* Al0.625Ga0.375As0.75Sb0.25/In0.5Al0.375Ga0.125P on GaAs(110): ML-HSE06+SOC (remark: this method failed a lab check) band offset VBM(Al0.625Ga0.375As0.75Sb0.25) − VBM(In0.5Al0.375Ga0.125P) 0.81 eV
* PuIn2Hg2TeO10 (P-1, triclinic): ML-r2SCAN formation energy from the elements -1.55 eV per atom
* CuP8Sn2 (C2/m, monoclinic): ML-r2SCAN ħω_p 2.53 eV
* Y3InO6 (R-3, rhombohedral), Y-on-In antisite defect: ML-r²SCAN with HSE06 band edges (remark: further charges may be stable) transition level ε(0/-1) measured from the VBM 5.15 eV
* Ga2O3 (R-3c, rhombohedral), Cl incorporated on the O sublattice, in the growth environment that most promotes this defect: ML-r²SCAN with HSE06 band edges (remark: further charges may be stable) midgap formation energy 1.81 eV
* BeSiN2 (Pna21, orthorhombic), vanadium incorporated on the Si sublattice: an ML model of the study of a defect (r²SCAN, against HSE06's band edges) (remark: further charges may be stable) mid-gap defect formation energy in the most favourable chemical-potential limit 2.03 eV
* Ba2SmTiClO5 (P21, monoclinic): ML-HSE06 (remark: 4f levels left out) predicted bandgap 4.81 eV
* Mg16ZrTi7O32 (C2): ML-r2SCAN ion-clamped dielectric constant 3.76
* Y2Cu5Si (Imm2, orthorhombic): ML-r2SCAN formation energy from the elements -0.33 eV per atom
* (110) SiO2 surface (Pbcn, orthorhombic): ML-r2SCAN ionization potential (IP) 8.06 eV
* ScCu2Ga–CdTe(001) interface: ML-r²SCAN with HSE06 band edges (remark: this method failed a lab check) Schottky barrier to the conduction band 0.12 eV
* Ba2CuInTe4 (P-4m2, tetragonal): ML-r2SCAN formation energy from the elements -1.18 eV per atom
* SnB4Sb3Pd4 (I4/mmm, tetragonal): ML-r2SCAN electrical resistivity at 300 K 27.2 micro-ohm cm
* glassy InGaZnHfOx (In:Ga:Zn:Hf = 68:13:10:9): ML-r²SCAN+rVV10 (remark: a learned potential made the glass) elastic modulus (E) 111 GPa
* TiSi–O-terminated diamond(100) interface: ML-r2SCAN areal energy density of the interface -4.22 J m-2
* Y3Ti12Sb10 (Fm-3m, cubic): ML-r²SCAN, quasi-harmonic to first order mean linear thermal expansion coefficient at 300 K from r2SCAN 10.6 ppm/°C
* Cu3NbSe4(110) [P-43m]/BiAlO3(11-20) [R3c] heterostructure: ML-r²SCAN+rVV10 with HSE06 band edges band offset VBM(Cu3NbSe4) − VBM(BiAlO3) 1.81 eV
* OsB2–O-terminated diamond(110) interface: ML-r²SCAN with HSE06 band edges (remark: this method failed a lab check) Schottky barrier to the conduction band 3.40 eV
* glassy Sb–Te–Se (10 at.% Sb, 52 at.% Te and 38 at.% Se): ML-r²SCAN with HSE06's shift (remark: a learned potential made the glass; this method failed a lab check) predicted E_Tauc 0.66 eV
* (103) Ti24Ir3Pd4Pt surface (I-4m2, tetragonal): ML-r2SCAN E_vac − EF 3.66 eV
* MnPt6Ag (P4/mmm): ML-r2SCAN predicted bandgap 0.00 eV
* P-3m1 CaZn2P2(10-11) on Fm-3m SrSe(100): ML-r²SCAN+rVV10 (remark: this method failed a lab check) work of interfacial separation 0.64 J m-2
* Ti4P3–InGaAs2(001) interface: ML-r2SCAN areal energy density of the interface 0.72 J m-2
* film of Sc5Si3(0001) [P63/mcm] on AlN(11-20) [P63mc]: ML-r²SCAN+rVV10 with HSE06 band edges (remark: this method failed a lab check) Schottky barrier to the conduction band 2.28 eV
* glassy Ge–As–Se (42 at.% Ge, 15 at.% As and 43 at.% Se): ML-r²SCAN+rVV10 (remark: a learned potential made the glass) elastic modulus (E) 30.5 GPa
* RbTh2N3 (R-3m, rhombohedral): ML-r2SCAN bulk elastic modulus 94 GPa
* ScCu2Ga on AlP(001): ML-r²SCAN with HSE06 band edges (remark: this method failed a lab check) Schottky barrier to the conduction band 0.31 eV
* glassy Si-Ba-Zr-B-O-N (cation ratio Si:Ba:Zr:B = 84:7:6:3, N/(N+O) = 0.37): ML-r2SCAN (remark: a learned potential made the glass) ε(0) 7.06
* amorphous Hf0.7Ti0.3O2 on GaN: ML-r²SCAN with hybrid band edges (remark: a learned potential made the glass; this method failed a lab check) conduction band offset (barrier for electrons) 1.25 eV
* glassy GeInSnOx (Ge:In:Sn = 40:34:26): ML-r2SCAN (remark: a learned potential made the glass) ε(0) 12.5
* SiO2/HfO2 (amorphous, oxide dipole layer with Ca/Ba = 75/25): ML-r2SCAN (remark: a learned potential made the glass; this method failed a lab check; the HfO2 is largely crystalline) threshold voltage shift -1.045 V
* (10-10) LaAuPb surface (P63mc, hexagonal): ML-r2SCAN N adsorption energy (r2SCAN) -0.84 eV